Surrogate-model predictions

crystal, theory, remark, work of separation [J/m²]
FePt (100) [P4/mmm] on top of ZrW2 (110) [Fd-3m], ML-r2SCAN+rVV10, -, 5.9
Ta3B2 (110) [P4/mbm] on top of MgF2 (110) [P4_2/mnm], ML-r2SCAN+rVV10, this method failed a lab check: work of separation, 0.94
Pt2Si (100) [I4/mmm] on top of RbO (011) [Immm], ML-r2SCAN+rVV10, this method failed a lab check: work of separation, 0.6
Ru (0001) [P6_3/mmc] on top of K3Bi (0001) [P6_3/mmc], ML-r2SCAN+rVV10, this method failed a lab check: work of separation, 1.21
V3S (110) [I-42m] on top of Hf (10-10) [P6_3/mmc], ML-r2SCAN+rVV10, -, 3.77
HfB12 (111) [Fm-3m] on top of InSb (111)A [F-43m], ML-r2SCAN+rVV10, this method failed a lab check: work of separation, 1.46
Nb3Te (100) [Pm-3n] on top of CaHBr (001) [P4/nmm], ML-r2SCAN+rVV10, this method failed a lab check: work of separation, 0.44
Pmmn Cu3Al(100) on P-62m Pd2Si(10-10), ML-r2SCAN+rVV10, -, 3.09
P63/mmc Ti(0001) on Fm-3m PbSe(100), ML-r2SCAN+rVV10, this method failed a lab check: work of separation, 2.67
SrGeTeO6 (0001) [P312] on top of MgPdF6 (0001) [R-3], ML-r2SCAN+rVV10, -, 1.97
GaGeTe (0001) [R-3m] on top of RbAlF4 (001) [P4/mbm], ML-r2SCAN+rVV10, -, 0.12
Sn (101) [I4_1/amd] on top of ZrB2 (10-11) [P6/mmm], ML-r2SCAN+rVV10, -, 2.07